# Approximate values from a learned model for known or invented materials

ML-DFT (r2SCAN) predicts that Y$_5$GeSi$_2$ [No. 140] has a bulk modulus of 69 GPa.
ML-DFT (r2SCAN) predicts that GaRh$_2$O$_6$ [No. 136] has a bulk modulus of 238 GPa.
ML-DFT (r2SCAN) predicts that Hf$_4$Mg$_7$Rh$_4$Au [No. 123] has a bulk modulus of 100 GPa.
ML-DFT (r2SCAN) predicts that TiCo$_2$Sb$_6$O$_9$ [No. 38] has a bulk modulus of 64 GPa.